Surrogate-model predictions

[surrogate r2SCAN+rVV10] tetragonal FePt (001)/tetragonal Cu2HgGeS4 (110) stack (remark: this method failed a lab check: work of separation): work per unit area to separate the interface into two free surfaces = 2.59 J/m²
[surrogate r2SCAN+rVV10] P-3m1 La2O3(01-11) on I4/m Ga2Te5(100): work per unit area to separate the interface into two free surfaces = 0.39 J/m²
[surrogate r2SCAN+rVV10] Fm-3m YP(100) on Pmmn Cu3Sn(001): work per unit area to separate the interface into two free surfaces = 0.98 J/m²
[surrogate r2SCAN+rVV10] R-3m RbTbSe2(0001) on R-3m YOF(0001): work per unit area to separate the interface into two free surfaces = 0.15 J/m²
[surrogate r2SCAN+rVV10] trigonal IrGe4 (10-11)/cubic PbSe (100) stack (remark: this method failed a lab check: work of separation): work per unit area to separate the interface into two free surfaces = 0.78 J/m²
[surrogate r2SCAN+rVV10] Sr (111) in contact with V-ended aluminium diboride-structured VB2 (0001) (remark: this method has passed no lab check, and failed one on pairs that react): reversible work per unit area to separate the interface into two free surfaces = 1.89 J/m²
[surrogate r2SCAN+rVV10] Pt3Sn(111) on ScN(001) (rock salt structure) (remark: this method failed its lab check): reversible work per unit area to separate the interface into two free surfaces = 1.55 J/m²
[surrogate r2SCAN+rVV10] L12 ScRh3 (100)/cubic RbCl (110) stack (remark: this method failed a lab check: work of separation): work per unit area to separate the interface into two free surfaces = 0.61 J/m²